Machine-learning estimates, not calculations

estimated hybrid DFT (HSE06) run on HfO2 (Pca21), C on Hf's site next to F on O's site finished: binding energy E_b (C(Hf)²⁻ + F(O)⁺ → (C(Hf)-F(O))⁻, positive = bound) = 1.12 eV
ML-estimated hybrid DFT (HSE06) run on c-silicon, Ag on a lattice site complexed with B on a lattice site finished: binding energy E_b (Ag(Si)⁰ + B(Si)⁻ → (Ag(Si)-B(Si))⁻, positive = bound) = 0.27 eV